# ML estimates for real and hypothetical materials

Calculations on P63/mmc Li3P(0001) on F-43m ZnTe(100) with ML-r2SCAN+rVV10 with HSE06 band edges yield a VBM of the film relative to the substrate of 0.16 eV.

With ML-r²SCAN, we obtain for Ni0.49B0.32W0.19 metallic glass (remark: a learned potential made the glass) a formation energy relative to the pure elements of -0.07 eV atom⁻¹.

Calculations on a-Si0.52Mg0.38Al0.1O1.57 with ML-r2SCAN+rVV10 (remark: a learned potential made the glass) yield an elastic modulus of 93 GPa.

Calculations on Ga2Ca3Si3O12 garnet with ML-r²SCAN yield an εs of 9.4.

With ML-r2SCAN+rVV10, we obtain for tetragonal MoO2(100) grown on cubic ZrC(100) (remark: this method failed a lab check) a work of separation W_sep of 1.11 J/m^2.

Calculations on amorphous aluminum silicon oxynitride (Al0.5Si0.5O1.476N0.182) with ML-r2SCAN+rVV10 (remark: a learned potential made the glass) yield a formation energy relative to the pure elements of -2.82 eV atom⁻¹.

Calculations on Zr9Ta6MnAl2Mo3 (space group Pmmm) with ML-GGA-PBEsol yield an enthalpy of formation of -0.10 eV atom⁻¹.

Calculations on O/Se site exchange in Sc2SeO2 (space group Immm, #71) (charge: 0) with ML-r²SCAN yield an antisite pair formation energy (nearby sites) of 3.88 eV.

With ML-r2SCAN with HSE06's shift, we obtain for amorphous titanium hafnium oxynitride (Ti0.75Hf0.25O1.455N0.364) (remark: a learned potential made the glass; this method failed a lab check) a predicted Tauc gap of 3.38 eV.

With ML-r2SCAN+U, we obtain for Mn/Te site exchange in CoIn2MnTe2O12 (space group I4/mmm, #139) (charge: 0) an antisite pair formation energy (nearby sites) of 0.96 eV.

With ML-r²SCAN, we obtain for the interface between PdTa and amorphous ZrO2 (remark: a learned potential made the glass) a work of separation with slabs frozen at the interface geometry of 2.61 J/m^2.

With ML-r²SCAN, we obtain for the (131) surface of CrGe3 (space group Cmmm) a work function φ of 4.38 eV.

With ML-r²SCAN, we obtain for a-Sr0.56Si0.44O1.44 (remark: a learned potential made the glass) an energy of formation (E_form) of -3.17 eV atom⁻¹.

With ML-r²SCAN, we obtain for the (1 0 0) surface plane of RhAu2Sn2 intermetallic (space group P21/m, #11) a surface energy per unit area of 0.79 J/m^2.

Calculations on MoLaBO6 (space group P21, #4) with ML-r²SCAN yield a bulk modulus of 81 GPa.

With ML-r2SCANh, we obtain for K2BaOsO5 (space group Pmmm) (remark: without LO-TO splitting) a highest optical phonon frequency at Γ of 814 1/cm.

Calculations on Mo3Sb on amorphous HfO2 with ML-r²SCAN (remark: a learned potential made the glass; this method failed a lab check) yield an effective work function of the metal on the dielectric of 4.12 eV.

With ML-r²SCAN, we obtain for the hafnium palladium antimonide Hf6PdSb2 (space group P-62m, #189) a G of 70 GPa.

With ML-r²SCAN, we obtain for Ti3Cu4Sn4 (space group I-42m) a high-frequency dielectric constant ε∞ (r2SCAN) of 26.1.

With ML-r2SCAN and HSE06, we obtain for the gadolinium lanthanum oxide GdLa7O12 (space group I212121, #24) an εs of 17.4.

Calculations on Yb3Ge5/AlN(000-1) with ML-r2SCAN with HSE06 band edges (remark: this method failed a lab check) yield a φBn of 3.21 eV.

With ML-r²SCAN, we obtain for the thallium copper aluminum sulfide TlCuAl2S4 (space group Pmn21, #31) an enthalpy of formation of -0.92 eV atom⁻¹.

With ML-r²SCAN, we obtain for P3In5Cu2 (space group P4mm, #99) a predicted VBM–CBM gap of 0.00 eV.

Calculations on a copper-on-tellurium antisite in In2CuAsTe2 (space group I-4m2, #119) (in the growth environment that most promotes this defect) with ML-r2SCAN with HSE06 band edges (remark: further charges may be stable) yield a defect formation energy with EF halfway between the VBM and CBM of 1.81 eV.

With ML-r²SCAN, we obtain for La6AlIn2Pt6 intermetallic (space group P4/mmm, #123) a G of 23.3 GPa.

Calculations on the (1 1 0) surface plane of lanthanum arsenate (space group P21/c, #14) with ML-r²SCAN yield an ionization potential (IP) of 7.47 eV.

Calculations on a-Mg0.52Zr0.48O1.48 with ML-r2SCAN+rVV10 (remark: a learned potential made the glass) yield an elastic modulus of 134 GPa.

Calculations on the (0001) surface plane of lithium actinium tantalum sulfide LiAc2TaS6 (space group R-3, #148) (from the bulk band edges) with ML-HSE yield an ionization potential (IP) of 5.12 eV.

Calculations on a-Ga0.46Si0.29Se0.14Ge0.11 with ML-r2SCAN+D3 (remark: a learned potential made the glass) yield an energy of formation (E_form) of -0.32 eV atom⁻¹.

With ML-r²SCAN, we obtain for the (10-14) surface plane of Sc2Cr3O12 (space group R-3c, #167) (from the bulk band edges) an ionization potential (IP) of 8.49 eV.

Calculations on O solute in Al at 750 K with ML-r²SCAN yield a Gibbs free energy of grain boundary segregation of -0.30 eV.

Calculations on amorphous In36Zn33Zr31 oxide with ML-r2SCAN+rVV10 (remark: a learned potential made the glass) yield an elastic modulus of 111 GPa.